## NdAlO3 (space group Imma)
ML-DFT-r2SCAN results
formation enthalpy: -3.61 eV per atom

## Cs3GaO3 (space group No. 12), paired Cs-on-Ga and Ga-on-Cs antisites, charge: 0
ML-DFT-r2SCAN results
site-exchange energy for two neighboring atoms: 3.20 eV

## ScZrTc2(110) slab (space group No. 225)
ML-RPBE results
Ead of H using RPBE: -1.02 eV

## ThRu2P2(01-12) slab (space group No. 164)
ML-DFT-r2SCAN results
surface formation energy: 1.32 J m⁻²